Machine-learning estimates, not calculations

compound  method  remark  work of separation [J/m²]
Pt<sub>3</sub>Si(11-1)/BiOI(001)  ML-predicted r2SCAN+rVV10  this method failed a lab check: work of separation  0.6
hexagonal NbN(10-11)/Ti<sub>3</sub>InN(100)  ML-predicted r2SCAN+rVV10  -  3.5
TmAu(100)/AgCl(100)  ML-predicted r2SCAN+rVV10  this method failed a lab check: work of separation  2.3
rhombohedral Al<sub>2</sub>O<sub>3</sub>(01-12)/CrSBr(001)  ML-predicted r2SCAN+rVV10  -  0.4
MgPd(100)/GdSb(100)  ML-predicted r2SCAN+rVV10  -  2.6
film of Ce(001) on C-terminated antiperovskite-type Ti<sub>3</sub>AlC(001)  ML-predicted r2SCAN+rVV10  this method has passed no lab check, and failed one on pairs that react  2.5
CoSi(100)/TiW(100) [bcc (100)]  ML-predicted r2SCAN+rVV10  -  4.6
KTaO<sub>3</sub>(110)/Pb<sub>2</sub>O<sub>3</sub>(100)  ML-predicted r2SCAN+rVV10  -  0.8